Values estimated by a neural network (not simulated directly).

SnNb2O6(100) (C2/c)/GaAlO3(11-20) (R3c) was studied in ML-r2SCAN+rVV10 with HSE06 band edges, where its valence band lineup (SnNb2O6 measured from GaAlO3) equals 2.91 eV.
non-crystalline aluminum tantalum oxynitride (Ta/(Al+Ta) = 0.46, N/(N+O) = 0.12) was studied in ML-r2SCAN+rVV10 (remark: a learned potential made the glass), where its Young's modulus (Y) equals 131 GPa.
Within ML-r2SCAN+rVV10, GeS(001) (Pnma) grown on ZrO2(110) (Fm-3m), fit 2 (remark: this method failed a lab check) is found to have a W_sep of 0.83 J m-2.
Within ML-r2SCAN+rVV10, amorphous Sb41Ge9S50 (remark: a learned potential made the glass) is found to have a Young's modulus (Y) of 22.2 GPa.
Mg2Ti3Se8(110) surface in P213, cubic was studied in ML-r2SCAN+rVV10, where its valence band maximum below the vacuum level equals 6.05 eV.
Te2O5(001) (P21)/ZnGa2S4(100) (I-4) was studied in ML-r2SCAN+rVV10 with HSE06 band edges, where its valence band lineup (Te2O5 measured from ZnGa2S4) equals -1.54 eV.
amorphous Al52Si32Y16 oxide was studied in ML-HSE (remark: a learned potential made the glass), where its predicted band gap Eg including band-tail states equals 5.57 eV.
Within ML-HSE, TlMnZrTe3 in Cmcm, orthorhombic is found to have a predicted band gap Eg of 0.00 eV.
Within ML-r2SCAN+U, Ni7MnO16 in P-3m1 is found to have a hole mass of 4.6 m_e.
Within ML-r²SCAN, SiO2 with a GaPb overlayer (remark: a learned potential made the glass) is found to have a work per unit area to separate the interface without relaxation of 0.05 J m-2.
Within ML-r2SCAN+rVV10 with HSE06 band edges, NaF(100) (Fm-3m)/TaON(111) (P21/c) is found to have a valence band lineup (NaF measured from TaON) of -2.90 eV.
non-crystalline silicon strontium boron oxynitride (Sr/(Si+Sr+B) = 0.26, B/(Si+Sr+B) = 0.13, N/(N+O) = 0.47) was studied in ML-r2SCAN+rVV10 (remark: a learned potential made the glass), where its ΔEf equals -2.12 eV atom⁻¹.